Estimates for ideal, clean interfaces

## Ti (0001) [P6_3/mmc] on InN (10-10) [P6_3mc]
ML-r2SCAN+rVV10 results
remark: this method failed a lab check: work of separation
separation work: 4.11 J/m2

## Ti3SiC2 (0001) [P6_3/mmc] on BP (111)B [F-43m]
ML-r2SCAN+rVV10 results
remark: this method failed a lab check: work of separation
separation work: 3.97 J/m2

## V3S (101) [I-42m] on ScGe (001) [Cmcm]
ML-r2SCAN+rVV10 results
separation work: 2.83 J/m2

## Nb3S4 (10-10) [P6_3/m] on V3B2 (201) [P4/mbm]
ML-r2SCAN+rVV10 results
separation work: 2.45 J/m2

## PrMg2 (111) [Fd-3m] on Cs2PbCl6 (100) [Fm-3m]
ML-r2SCAN+rVV10 results
remark: this method failed a lab check: work of separation
separation work: 0.95 J/m2

## MoC (10-10) [P-6m2] on Pa (101) [I4/mmm]
ML-r2SCAN+rVV10 results
separation work: 5.49 J/m2

## P63/mmc Ho(10-10) on Pm-3m KMgF3(100)
ML-r2SCAN+rVV10 results
remark: this method failed a lab check: work of separation
separation work: 0.73 J/m2

## ZrAl3 (001) [I4/mmm] on CuMnAs (001) [P4/nmm]
ML-r2SCAN+rVV10 results
separation work: 3.11 J/m2

## Co2MnSi (110) [Fm-3m] on PrHg (100) [Pm-3m]
ML-r2SCAN+rVV10 results
separation work: 3.19 J/m2

## SrCl2 (111) [Fm-3m] on TeO3 (0001) [R-3c]
ML-r2SCAN+rVV10 results
separation work: 0.83 J/m2

## Pnma CaZrO3(010) on R-3m NaYS2(10-14)
ML-r2SCAN+rVV10 results
separation work: 1.69 J/m2

## Hf5Al3N (0001) [P6_3/mcm] on W (111) [Im-3m]
ML-r2SCAN+rVV10 results
separation work: 5.39 J/m2

## AgMg(110) on Pd-ended PdCoO2(0001) (delafossite structure)
ML-r2SCAN+rVV10 results
remark: this method has passed no lab check, and failed one on pairs that react
ideal work of separation (W_sep): 3.82 J/m2

## ZrGe2 (010) [Cmcm] on Au (110) [Fm-3m]
ML-r2SCAN+rVV10 results
separation work: 2.41 J/m2

## Fm-3m PtIn2(111) on Cmc21 MoP2(021)
ML-r2SCAN+rVV10 results
separation work: 1.69 J/m2

## Al2O3 (0001) (corundum structure) with a Pb (001) overlayer
ML-r2SCAN+rVV10 results
remark: this method failed a lab check: a work of adhesion's change between two substrates
ideal work of separation (W_sep): 0.55 J/m2

## HfRu (110) [Pm-3m] on SrCaGe (100) [Pnma]
ML-r2SCAN+rVV10 results
remark: this method failed a lab check: work of separation
separation work: 1.59 J/m2

## LiPb (11-20) [R-3m] on CdCN2 (11-20) [R-3m]
ML-r2SCAN+rVV10 results
remark: this method failed a lab check: work of separation
separation work: 1 J/m2

## LaPt2 (111) [Fd-3m] on YSi2 (001) [I4_1/amd]
ML-r2SCAN+rVV10 results
separation work: 2.93 J/m2

## PtGe (011) [Pnma] on NbIr (101) [P4/mmm]
ML-r2SCAN+rVV10 results
separation work: 2.93 J/m2

## Fm-3m Co2FeAl(110) on P63/m Nb3Se4(10-10)
ML-r2SCAN+rVV10 results
separation work: 1.9 J/m2

## Pm-3m LaPb3(110) on P4/mmm CuAu(001)
ML-r2SCAN+rVV10 results
separation work: 2.32 J/m2

## TaTe2 (20-1) [C2/m] on Er (0001) [P6_3/mmc]
ML-r2SCAN+rVV10 results
separation work: 2.2 J/m2

## Pt2Si (100) [I4/mmm] on TaN (100) [Fm-3m]
ML-r2SCAN+rVV10 results
separation work: 2.56 J/m2

## PrMg2 (100) [Fd-3m] on AlInAs2 (100) [P-4m2] [zincblende (110)]
ML-r2SCAN+rVV10 results
remark: this method failed a lab check: work of separation
separation work: 2.1 J/m2

## Ge2Sb2Te5 (0001) [P-3m1] on HfO2 (101) [P4_2/nmc]
ML-r2SCAN+rVV10 results
separation work: 0.35 J/m2

## P63/mmc TiSe(10-10) on Fd-3m Si(111)
ML-r2SCAN+rVV10 results
remark: this method failed a lab check: work of separation
separation work: 1.55 J/m2

## NdCd (100) [Pm-3m] on Co2FeAl (110) [Fm-3m]
ML-r2SCAN+rVV10 results
separation work: 3.1 J/m2

## Ti3O (0001) [P-31c] on Ta2C (0001) [P-3m1]
ML-r2SCAN+rVV10 results
separation work: 5.22 J/m2

## YPo (100) [Fm-3m] on VTc (100) [Pm-3m]
ML-r2SCAN+rVV10 results
separation work: 2.46 J/m2

## WSi2 (101) [I4/mmm] on AuZn (110) [Pm-3m]
ML-r2SCAN+rVV10 results
separation work: 2.49 J/m2

## Li (110) [Im-3m] on Ni3S2 (01-12) [R32]
ML-r2SCAN+rVV10 results
separation work: 2.09 J/m2